amorphous Ta46Ni54 by ML-r2SCAN (remark: a learned potential made the glass) -> formation energy per atom (E_form) -0.10 eV atom⁻¹
amorphous La35Hf33Te32 oxide by ML-r²SCAN+rVV10 (remark: a learned potential made the glass) -> formation energy per atom (E_form) -2.87 eV atom⁻¹
Ga–Te–Se glass (7 at.% Ga, 9 at.% Te and 84 at.% Se) by ML-r²SCAN+rVV10 (remark: a learned potential made the glass) -> formation energy per atom (E_form) -0.01 eV atom⁻¹
amorphous Ti45Si30Hf25 oxynitride with 13% N by ML-r²SCAN+rVV10 (remark: a learned potential made the glass) -> formation energy per atom (E_form) -3.03 eV atom⁻¹
silicon germanium niobium oxide glass (Ge/(Si+Ge+Nb) = 0.18, Nb/(Si+Ge+Nb) = 0.16) by ML-r²SCAN+rVV10 (remark: a learned potential made the glass) -> formation energy per atom (E_form) -2.72 eV atom⁻¹
In–Ge–Se glass (2 at.% In, 24 at.% Ge and 74 at.% Se) by ML-r²SCAN+rVV10 (remark: a learned potential made the glass) -> formation energy per atom (E_form) -0.15 eV atom⁻¹
amorphous Al43Hf28Si20La9 oxide by ML-r²SCAN+rVV10 (remark: a learned potential made the glass) -> formation energy per atom (E_form) -3.37 eV atom⁻¹
SiPON glass (23.8 at.% Si, 12.3 at.% P, 35.2 at.% O and 28.8 at.% N) by ML-r²SCAN+rVV10 (remark: a learned potential made the glass) -> formation energy per atom (E_form) -1.84 eV atom⁻¹
amorphous Te60Co27La13 oxide by ML-r²SCAN+rVV10 (remark: a learned potential made the glass) -> formation energy per atom (E_form) -1.57 eV atom⁻¹
amorphous C43Si41B9O7 at 2.226 g/cm³ by ML-r²SCAN+rVV10 (remark: a learned potential made the glass) -> formation energy per atom (E_form) 0.03 eV atom⁻¹
Co–Si–P glass (52 at.% Co, 22 at.% Si and 26 at.% P) by ML-r2SCAN (remark: a learned potential made the glass) -> formation energy per atom (E_form) -0.27 eV atom⁻¹
amorphous Se59Sn41 oxide by ML-r²SCAN+rVV10 (remark: a learned potential made the glass) -> formation energy per atom (E_form) -1.36 eV atom⁻¹